Output of a DFT surrogate (not calculations).

With ML-r2SCAN+rVV10, we obtain for amorphous germanium-silicon-tellurium (10 at.% Ge, 22 at.% Si and 68 at.% Te) (remark: a learned potential made the glass) an average CN of 3. Calculations on a-Si0.223C0.606N0.17:H (6 at.% H, 2.098 g/cm3) with ML-r2SCAN+rVV10 (remark: a learned potential made the glass; the potential biases the coordination) yield an average CN of 3. Calculations on amorphous manganese-cobalt-phosphorus alloy (49 at.% Mn, 43 at.% Co and 8 at.% P) with ML-DFT-r2SCAN (remark: a learned potential made the glass) yield an average CN of 12. Calculations on amorphous indium-germanium-selenium (7 at.% In, 19 at.% Ge and 74 at.% Se) with ML-r2SCAN+rVV10 (remark: a learned potential made the glass) yield an average CN of 3. Calculations on amorphous germanium-arsenic-boron-selenium (37 at.% Ge, 13 at.% As, 9 at.% B and 41 at.% Se) with ML-r2SCAN+rVV10 (remark: a learned potential made the glass) yield an average CN of 3. Calculations on amorphous nickel-silicon-nitrogen (50 at.% Ni, 27 at.% Si and 23 at.% N, 3.152 g/cm3) with ML-r2SCAN+rVV10 (remark: a learned potential made the glass; the potential biases the coordination) yield an average CN of 6. Calculations on amorphous Fe71B17Co7Si5 with ML-DFT-r2SCAN (remark: a learned potential made the glass) yield an average CN of 12. With ML-r2SCAN+rVV10, we obtain for a-B:H (46 at.% H, 1.986 g/cm3) (remark: a learned potential made the glass; the potential biases the coordination) an average CN of 6. With ML-r2SCAN+rVV10, we obtain for amorphous arsenic-selenium (19 at.% As and 81 at.% Se) (remark: a learned potential made the glass) an average CN of 2. With ML-DFT-r2SCAN, we obtain for amorphous aluminum-nickel alloy (52 at.% Al and 48 at.% Ni) (remark: a learned potential made the glass) an average CN of 12. Calculations on amorphous iron-cobalt-boron (31 at.% Fe, 29 at.% Co and 40 at.% B) with ML-DFT-r2SCAN (remark: a learned potential made the glass) yield an average CN of 12. Calculations on amorphous gallium-germanium-selenium-sulfur (34 at.% Ga, 39 at.% Ge, 11 at.% Se and 16 at.% S) with ML-r2SCAN+rVV10 (remark: a learned potential made the glass) yield an average CN of 4. Calculations on amorphous gallium-phosphorus-tellurium-selenium (21 at.% Ga, 49 at.% P, 22 at.% Te and 8 at.% Se) with ML-r2SCAN+rVV10 (remark: a learned potential made the glass) yield an average CN of 3. Calculations on amorphous germanium-antimony-selenium-sulfur (34 at.% Ge, 19 at.% Sb, 31 at.% Se and 16 at.% S) with ML-r2SCAN+rVV10 (remark: a learned potential made the glass) yield an average CN of 3. Calculations on amorphous arsenic-tellurium-selenium (3 at.% As, 8 at.% Te and 89 at.% Se) with ML-r2SCAN+rVV10 (remark: a learned potential made the glass) yield an average CN of 2. Calculations on amorphous cobalt-boron-phosphorus alloy (69 at.% Co, 10 at.% B and 21 at.% P) with ML-DFT-r2SCAN (remark: a learned potential made the glass) yield an average CN of 11. Calculations on amorphous lanthanum-nitrogen (74 at.% La and 26 at.% N) with ML-DFT-r2SCAN (remark: a learned potential made the glass) yield an average CN of 10. With ML-r2SCAN+rVV10, we obtain for amorphous C57Ti25N18 at 2.681 g/cm³ (remark: a learned potential made the glass; the potential biases the coordination) an average CN of 4. Calculations on amorphous S20In14Se66 with ML-r2SCAN+rVV10 (remark: a learned potential made the glass) yield an average CN of 3. With ML-DFT-r2SCAN, we obtain for amorphous aluminum-molybdenum-nickel alloy (59 at.% Al, 34 at.% Mo and 7 at.% Ni) (remark: a learned potential made the glass) an average CN of 12. Calculations on a-Si0.084B0.663N0.253:H (17 at.% H, 2.146 g/cm3) with ML-r2SCAN+rVV10 (remark: a learned potential made the glass; the potential biases the coordination) yield an average CN of 4. Calculations on amorphous bismuth-germanium-selenium-sulfur (44 at.% Bi, 9 at.% Ge, 14 at.% Se and 33 at.% S) with ML-r2SCAN+rVV10 (remark: a learned potential made the glass) yield an average CN of 3. Calculations on amorphous iron-cobalt-nickel-boron alloy (42 at.% Fe, 27 at.% Co, 12 at.% Ni and 19 at.% B) with ML-DFT-r2SCAN (remark: a learned potential made the glass) yield an average CN of 12. With ML-DFT-r2SCAN, we obtain for amorphous cobalt-tantalum-zirconium alloy (76 at.% Co, 21 at.% Ta and 3 at.% Zr) (remark: a learned potential made the glass) an average CN of 13. Calculations on amorphous copper-calcium-cobalt alloy (42 at.% Cu, 40 at.% Ca and 18 at.% Co) with ML-DFT-r2SCAN (remark: a learned potential made the glass) yield an average CN of 12. Calculations on amorphous nickel-germanium-boron (56 at.% Ni, 8 at.% Ge and 36 at.% B) with ML-DFT-r2SCAN (remark: a learned potential made the glass) yield an average CN of 11. With ML-r2SCAN+rVV10, we obtain for amorphous tantalum-phosphorus-selenium-sulfur (22 at.% Ta, 10 at.% P, 16 at.% Se and 52 at.% S) (remark: a learned potential made the glass) an average CN of 4. With ML-r2SCAN+rVV10, we obtain for a-Ge0.436C0.266N0.298:H (6 at.% H, 2.983 g/cm3) (remark: a learned potential made the glass; the potential biases the coordination) an average CN of 4. With ML-r2SCAN+rVV10, we obtain for a-Si0.253B0.747:H (17 at.% H, 1.544 g/cm3) (remark: a learned potential made the glass; the potential biases the coordination) an average CN of 5. With ML-r2SCAN+rVV10, we obtain for a-Si0.155B0.732N0.113:H (3 at.% H, 2.098 g/cm3) (remark: a learned potential made the glass; the potential biases the coordination) an average CN of 5. Calculations on amorphous antimony-phosphorus-sulfur (30 at.% Sb, 42 at.% P and 28 at.% S) with ML-r2SCAN+rVV10 (remark: a learned potential made the glass) yield an average CN of 3. With ML-DFT-r2SCAN, we obtain for amorphous cobalt-tantalum-oxygen (57 at.% Co, 14 at.% Ta and 29 at.% O) (remark: a learned potential made the glass) an average CN of 10.